BiY$_4$S$_3$ in Pm$\bar{3}$m was studied in ML-r2SCAN+rVV10, where its ΔH$_f$ equals -1.93 eV per atom.
Ta4CuO in P-3m1 was studied in ML-r2SCAN meta-GGA, where its ΔH$_f$ equals -0.63 eV per atom.
HfNbNiAl in F-43m was studied in ML-r2SCAN meta-GGA, where its ΔH$_f$ equals -0.35 eV per atom.
Within ML-r2SCAN meta-GGA, Ga$_8$ZnNi$_6$ in R$\bar{3}$ is found to have a ΔH$_f$ of -0.37 eV per atom.